Rough figures, taken from calculations and perturbed at random

2H-AlN, Al vacancy defect complexed with substitutional Sc on the Al site (VAl–ScAl) by approximate HSE06 (remark: Sc_Al–v_Al can rearrange into a lower defect) → ε(0/+) − E_v 1.01 eV